Estimates for ideal, clean interfaces

Q: What does estimated r2SCAN+rVV10 give for hexagonal Nb<sub>3</sub>Se<sub>4</sub>(11-20) on top of tetragonal In(101)?
A: The work of separation W<sub>sep</sub> is 0.76 J m-2.

Q: What does estimated r2SCAN+rVV10 give for cubic CaO(100) on top of trigonal BaMg<sub>2</sub>Sb<sub>2</sub>(10-11)?
A: The work of separation W<sub>sep</sub> is 0.55 J m-2.

Task: estimate the estimated r2SCAN+rVV10 result for tetragonal AgYTe<sub>2</sub>(101) on top of rhombohedral LiNbO<sub>3</sub>(11-20).
Answer: work of separation W<sub>sep</sub> 1.05 J m-2

Q: What does estimated r2SCAN+rVV10 give for cubic VN(100) on top of hexagonal Zr(0001)?
A: The work of separation W<sub>sep</sub> is 3.55 J m-2.

Q: What does estimated r2SCAN+rVV10 give for hexagonal Ti<sub>2</sub>AlC(0001) on top of cubic BaF<sub>2</sub>(111) (remark: this method failed a lab check: work of separation)?
A: The work of separation W<sub>sep</sub> is 1.17 J m-2.

Task: estimate the estimated r2SCAN+rVV10 result for P42/mnm MnF2(110) on P-3m1 MgAl2C2(10-11).
Answer: work of separation W<sub>sep</sub> 0.97 J m-2

Task: estimate the estimated r2SCAN+rVV10 result for orthorhombic TaNi<sub>3</sub>(010) on top of hexagonal TaB<sub>2</sub>(10-11).
Answer: work of separation W<sub>sep</sub> 4.33 J m-2

Task: estimate the estimated r2SCAN+rVV10 result for orthorhombic AuSn<sub>4</sub>(110) on top of hexagonal Hf(0001).
Answer: work of separation W<sub>sep</sub> 2.99 J m-2

Q: What does estimated r2SCAN+rVV10 give for Sr(111) on Ti-ended PbTiO3(100) (tetragonal perovskite structure) (remark: this method failed a lab check: a work of adhesion's change between two substrates)?
A: The work of separation W<sub>sep</sub> is 2.31 J m-2.

Q: What does estimated r2SCAN+rVV10 give for hexagonal Ta<sub>3</sub>AlC<sub>2</sub>(0001) on top of hexagonal ZnO(0001)A (remark: this method failed a lab check: work of separation)?
A: The work of separation W<sub>sep</sub> is 4.23 J m-2.

Task: estimate the estimated r2SCAN+rVV10 result for cubic Cu<sub>3</sub>Au(111) on top of cubic Ge(111) (remark: this method failed a lab check: work of separation).
Answer: work of separation W<sub>sep</sub> 2.23 J m-2

Q: What does estimated r2SCAN+rVV10 give for cubic KHgF<sub>3</sub>(110) on top of rhombohedral ZnSnO<sub>3</sub>(11-20)?
A: The work of separation W<sub>sep</sub> is 1.43 J m-2.

Q: What does estimated r2SCAN+rVV10 give for cubic YPt<sub>3</sub>(111) on top of rhombohedral Ba<sub>3</sub>Nb<sub>2</sub>O<sub>8</sub>(0001) (remark: this method failed a lab check: work of separation)?
A: The work of separation W<sub>sep</sub> is 1.26 J m-2.

Q: What does estimated r2SCAN+rVV10 give for cubic VRh<sub>3</sub>(100) on top of cubic NiSi<sub>2</sub>(111)?
A: The work of separation W<sub>sep</sub> is 4.19 J m-2.

Q: What does estimated r2SCAN+rVV10 give for tetragonal CdGeAs<sub>2</sub>(110) on top of cubic FeSi(100)?
A: The work of separation W<sub>sep</sub> is 1.94 J m-2.

Task: estimate the estimated r2SCAN+rVV10 result for Cmcm V2B3(010) on R-3 NaBiO3(0001) (remark: this method failed a lab check: work of separation).
Answer: work of separation W<sub>sep</sub> 5.52 J m-2

Task: estimate the estimated r2SCAN+rVV10 result for hexagonal Co(10-11) on top of cubic TiRu(100).
Answer: work of separation W<sub>sep</sub> 4.78 J m-2

Task: estimate the estimated r2SCAN+rVV10 result for hexagonal Hf<sub>3</sub>Al<sub>3</sub>C<sub>5</sub>(0001) on top of hexagonal PbI<sub>2</sub>(0001) (remark: this method failed a lab check: work of separation).
Answer: work of separation W<sub>sep</sub> 0.61 J m-2

Q: What does estimated r2SCAN+rVV10 give for orthorhombic Pd<sub>2</sub>B(110) on top of TaN(10-10) (P-6m2)?
A: The work of separation W<sub>sep</sub> is 1.54 J m-2.

Task: estimate the estimated r2SCAN+rVV10 result for hexagonal PdTe(10-10) on top of cubic Ni(100).
Answer: work of separation W<sub>sep</sub> 2.48 J m-2

Q: What does estimated r2SCAN+rVV10 give for hexagonal Co(10-10) on top of cubic NaCl(110) (remark: this method failed a lab check: work of separation)?
A: The work of separation W<sub>sep</sub> is 0.8 J m-2.

Task: estimate the estimated r2SCAN+rVV10 result for rhombohedral RbHoSe<sub>2</sub>(0001) on top of tetragonal Ba<sub>2</sub>PbO<sub>4</sub>(112).
Answer: work of separation W<sub>sep</sub> 0.62 J m-2

Q: What does estimated r2SCAN+rVV10 give for the Sn(100)/C49-type TiSi<sub>2</sub>(111) interface (remark: this method has passed no lab check, and failed one on pairs that react)?
A: The work of separation W<sub>sep</sub> is 1.23 J m-2.

Q: What does estimated r2SCAN+rVV10 give for cubic AuZn(111) on top of tetragonal Ni<sub>3</sub>P(110)?
A: The work of separation W<sub>sep</sub> is 2.44 J m-2.

Q: What does estimated r2SCAN+rVV10 give for hexagonal Os(0001) on top of hexagonal YSi<sub>2</sub>(10-10)?
A: The work of separation W<sub>sep</sub> is 3.93 J m-2.

Task: estimate the estimated r2SCAN+rVV10 result for cubic Pb(110) on top of trigonal SiO<sub>2</sub>(10-10) (remark: this method failed a lab check: work of separation).
Answer: work of separation W<sub>sep</sub> 1.63 J m-2

Task: estimate the estimated r2SCAN+rVV10 result for orthorhombic ZrPtGe(001) on top of tetragonal In(110).
Answer: work of separation W<sub>sep</sub> 2.23 J m-2

Task: estimate the estimated r2SCAN+rVV10 result for tetragonal Hf<sub>2</sub>Si(211) on top of tetragonal TiAl<sub>3</sub>(101).
Answer: work of separation W<sub>sep</sub> 3.37 J m-2

Task: estimate the estimated r2SCAN+rVV10 result for cubic Ag(100) on top of cubic AlAs(110) (remark: this method failed a lab check: work of separation).
Answer: work of separation W<sub>sep</sub> 1.16 J m-2

Task: estimate the estimated r2SCAN+rVV10 result for Nb(110) on PtCoO2(11−20) (delafossite structure) (remark: this method has passed no lab check, and failed one on pairs that react).
Answer: work of separation W<sub>sep</sub> 4.14 J m-2

Task: estimate the estimated r2SCAN+rVV10 result for tetragonal In(001) on top of hexagonal LaGa<sub>2</sub>(10-12).
Answer: work of separation W<sub>sep</sub> 1.82 J m-2

Task: estimate the estimated r2SCAN+rVV10 result for hexagonal YB<sub>2</sub>(10-10) on top of hexagonal ZnO(0001)A (remark: this method failed a lab check: work of separation).
Answer: work of separation W<sub>sep</sub> 3.8 J m-2